Estimates, from a fitted model

# ML-estimated enthalpy of formation from the elements [eV/atom]; ML-estimated volume per atom [Å^3]; ML-estimated tensile modulus [GPa]
TmP2Ni10 -0.49 11.8 220
YSc4AlO9 -3.8 11.8 210
KLi2F3 -3.1 12.0 68
lutetium tribromide -2.1 33 24
TiAsN3 -0.48 11.5 180
CdHF -1.2 12.7 41
cerium(IV) germanate -2.8 12.7 170
ClBr -0.12 31 12
CoPb 0.14 18.5 140
Cd3WN4 -0.09 15.1 110
Hf3In -0.24 22 150
Rb2Ba2S3 -1.9 34 36
In2C2O2 -0.67 15.6 80
MgP -0.68 19.7 90
SrF3 -3.2 13.5 68
Mg0.9Sn0.1 -0.10 23 51